Estimates for ideal, clean interfaces

{"compound": "tetragonal TaMoN (001)/orthorhombic Hf₃AlN (001) interface", "method": "ML-predicted r2SCAN+rVV10", "work of separation [J/m²]": 2.7}
{"compound": "hcp thallium (0001)/cubic vanadium dihydride (110) interface", "method": "ML-predicted r2SCAN+rVV10", "work of separation [J/m²]": 1.23}
{"compound": "orthorhombic AuSn₄ (110)/cubic niobium monoxide (100) interface", "method": "ML-predicted r2SCAN+rVV10", "work of separation [J/m²]": 2.43}
{"compound": "rock-salt mercury polonide (100)/bcc niobium (100) interface", "method": "ML-predicted r2SCAN+rVV10", "work of separation [J/m²]": 2.78}
{"compound": "tetragonal molybdenum disilicide (101)/orthorhombic palladium monogermanide (011) interface", "method": "ML-predicted r2SCAN+rVV10", "work of separation [J/m²]": 2.28}
{"compound": "P4/nmm AgLaOS(102) on Fm-3m GeTe(110)", "method": "ML-predicted r2SCAN+rVV10", "work of separation [J/m²]": 0.62}
{"compound": "tetragonal CuAu (110)/orthorhombic SrCaSi (001) interface", "method": "ML-predicted r2SCAN+rVV10", "remark": "this method failed a lab check: work of separation", "work of separation [J/m²]": 2.03}
{"compound": "MoSi2-type TaNi₂ (110)/cubic barium fluoride (111) interface", "method": "ML-predicted r2SCAN+rVV10", "remark": "this method failed a lab check: work of separation", "work of separation [J/m²]": 1.61}